# Machine-learning estimates for possibly hypothetical materials (not calculations)

When In0.125Ga0.875As0.6875P0.3125/In0.125Ga0.875P on GaAs(110) is calculated with ML-HSE06+SOC (remark: this method failed a lab check), the ΔE_v (In0.125Ga0.875As0.6875P0.3125 relative to In0.125Ga0.875P) is 0.26 eV.
We ran ML-DFT (r2SCAN) on the (010) surface of BaIrBi2 (Cmcm) and found that its NH3 adsorption energy (r2SCAN) is -0.71 eV.
We ran ML-r2SCAN+rVV10 with HSE06 band edges on a native sulfur interstitial in orthorhombic lithium thiogallate (remark: further charges may be stable) and found that its (1+/0) thermodynamic transition level above the valence band edge is 0.80 eV.
When the Ga0.875In0.125P/Ge0.03125Si0.96875 interface on Ge(001) is calculated with ML-HSE06+SOC (remark: this method failed a lab check), the ΔE_c (Si0.96875Ge0.03125 relative to In0.125Ga0.875P) is -0.71 eV.
When rhombohedral Sc3CdB4(0001) (R-3m) is calculated with ML-DFT (r2SCAN), the surface energy per unit area is 1.12 J m-2.
When monoclinic CeTh3O8(11-3) (C2/m) is calculated with ML-r2SCAN+U, the E_vac − E_VBM is 6.25 eV.
When monolayer SnO on PdBi2 is calculated with ML-r2SCAN+rVV10 with HSE06 band edges (remark: this method failed a lab check), the n-type barrier height is 1.54 eV.
We ran ML-r2SCAN with hybrid band edges on 3C-SiC with an amorphous Zn0.9Hf0.1O1.1 overlayer (remark: a learned potential made the glass; this method failed a lab check) and found that its conduction band discontinuity (Zn0.9Hf0.1O1.1 minus 3C-SiC) is 0.01 eV.
When tetragonal CaHoB3Pd24Rh (P4mm) is calculated with ML-DFT (r2SCAN), the intraband plasma frequency is 3.36 eV.
When the β-Ga2O3(100)/Pd3Sn interface is calculated with ML-r2SCAN with HSE06 band edges (remark: this method failed a lab check), the n-type barrier height is 0.60 eV.
We ran ML-DFT (r2SCAN) on orthorhombic NiSr2MgGe2 (Pnma) and found that its rigidity modulus is 29.1 GPa.
When tetragonal SrBi2As2(100) (P4/nmm) is calculated with ML-DFT (r2SCAN), the E_vac − E_F is 3.82 eV.
When monoclinic Ca5ZrIn2Ga4(10-1) (P2) is calculated with ML-DFT (r2SCAN), the E_vac − E_F is 2.94 eV.
We ran ML-DFT (r2SCAN) on tetragonal Zr4NiGa(112) (I422) and found that its E_vac − E_F is 3.70 eV.
We ran ML-DFT (r2SCAN) on NaHoF4 (I4/mcm) and found that its effective mass of a hole (m*_h) is 5.8 m_e.
We ran ML-r2SCAN+rVV10 on the NbPd3(101)/CdTe(111)B interface (remark: this method failed a lab check) and found that its work of separation per unit area is 2.47 J m-2.